{"compound": "Sr2NiTeO6 (501) surface", "space_group": "I4/m, tetragonal", "system": "from the bulk band edges", "method": "ML-r2SCAN+U", "ionization potential [eV]": 5.13}
{"compound": "SrSb2O6 (20-1) surface", "space_group": "C2/m, monoclinic", "system": "from the bulk band edges", "method": "ML-DFT-HSE06", "ionization potential [eV]": 8.59}
{"compound": "TiFe3O5 (132) surface", "space_group": "Cmcm, orthorhombic", "system": "from the bulk band edges", "method": "ML-DFT-HSE06", "ionization potential [eV]": 4.63}
{"compound": "Rb2PdI2Cl2", "space_group": "Pmm2", "system": "(101) surface, from the bulk band edges", "method": "ML-DFT-HSE06", "ionization potential [eV]": 6.12}
{"compound": "YTa(PO4)2(SO4)", "space_group": "Cc, monoclinic", "system": "(001) face, from the bulk band edges", "method": "ML-DFT-r2SCAN", "ionization potential [eV]": 8.67}
{"compound": "PbVO3Br (120) surface", "space_group": "Pnma, orthorhombic", "system": "from the bulk band edges", "method": "ML-DFT-HSE06", "ionization potential [eV]": 7.84}
{"compound": "BaCa2(GeO3)2I2 (100) surface", "space_group": "Cmcm, orthorhombic", "system": "from the bulk band edges", "method": "ML-DFT-r2SCAN", "ionization potential [eV]": 6.40}
{"compound": "InSiS3", "space_group": "P-31m", "system": "(11-20) surface, from the bulk band edges", "method": "ML-DFT-r2SCAN", "ionization potential [eV]": 6.45}
{"compound": "ZnReO3 (0001) surface", "space_group": "R-3, rhombohedral", "system": "from the bulk band edges", "method": "ML-r2SCAN+U", "ionization potential [eV]": 5.10}
{"compound": "Ca3Ni2Ge3O12 (110) surface", "space_group": "C2/c, monoclinic", "system": "from the bulk band edges", "method": "ML-r2SCAN+U", "ionization potential [eV]": 5.97}
{"compound": "SrGe4Te5 (103) surface", "space_group": "Immm, orthorhombic", "system": "from the bulk band edges", "method": "ML-r2SCAN+rVV10", "ionization potential [eV]": 4.22}
{"compound": "CuTe(PO4)2 (10-1) surface", "space_group": "P2_1/m, monoclinic", "system": "from the bulk band edges", "method": "ML-DFT-HSE06", "ionization potential [eV]": 8.53}
{"compound": "Sr2InMoO5 (010) surface", "space_group": "Pbam, orthorhombic", "system": "from the bulk band edges", "method": "ML-DFT-r2SCAN", "ionization potential [eV]": 3.32}
{"compound": "VAgF6", "space_group": "R-3", "system": "(11-23) surface, from the bulk band edges", "method": "ML-DFT-HSE06", "ionization potential [eV]": 8.75}
{"compound": "Ca4Al6O12Te", "space_group": "I-43m", "system": "(110) surface, from the bulk band edges", "method": "ML-DFT-HSE06", "ionization potential [eV]": 6.06}
{"compound": "CuPd2F6", "space_group": "P21/c", "system": "(100) surface, from the bulk band edges", "method": "ML-DFT-r2SCAN", "ionization potential [eV]": 6.85}
{"compound": "SnSi2O6 (110) surface", "space_group": "C2/c, monoclinic", "system": "from the bulk band edges", "method": "ML-DFT-r2SCAN", "ionization potential [eV]": 7.65}
{"compound": "NaCa3SiS3", "space_group": "P-42m", "system": "(100) surface, from the bulk band edges", "method": "ML-DFT-r2SCAN", "ionization potential [eV]": 3.46}
{"compound": "ErSbO4", "space_group": "C2/c", "system": "(11-1) surface, from the bulk band edges", "method": "ML-r2SCAN+U", "remark": "4f levels left out", "ionization potential [eV]": 6.55}
{"compound": "K2Sn(OH)6", "space_group": "R-3", "system": "(0001) surface, from the bulk band edges", "method": "ML-DFT-HSE06", "ionization potential [eV]": 6.09}
{"compound": "Ca3SC (121) surface", "space_group": "Pnma, orthorhombic", "system": "from the bulk band edges", "method": "ML-DFT-r2SCAN", "ionization potential [eV]": 2.38}
{"compound": "CrPS4 (001) surface", "space_group": "Cmcm, orthorhombic", "system": "from the bulk band edges", "method": "ML-DFT-HSE06", "ionization potential [eV]": 6.58}
{"compound": "C2H8ONI", "space_group": "P-1", "system": "(001) surface, from the bulk band edges", "method": "ML-DFT-HSE06", "ionization potential [eV]": 6.37}
{"compound": "BaSnS3 (101) surface", "space_group": "Pnma, orthorhombic", "system": "from the bulk band edges", "method": "ML-DFT-HSE06", "ionization potential [eV]": 5.86}